bcc elemental chromium, dilute Te dopant by ML-DFT-r2SCAN -> solution energy referenced to the solute's elemental chemical potential 2.24 eV
Ru (elemental ruthenium) (#194), dilute Mn dopant by ML-DFT-r2SCAN -> solution energy referenced to the solute's elemental chemical potential 0.14 eV